Learned estimates of DFT results (not first-principles results).

rhombohedral Ba2NF(10-14)/tetragonal LaOBr(001) interface by ML-r²SCAN+rVV10 with HSE06 band edges => valence band discontinuity ΔEv (positive if higher in Ba2NF) 3.96 eV
cubic SrTiO3(100)/monoclinic Nb2O5(111) interface by ML-r²SCAN+rVV10 with HSE06 band edges => valence band discontinuity ΔEv (positive if higher in SrTiO3) 0.77 eV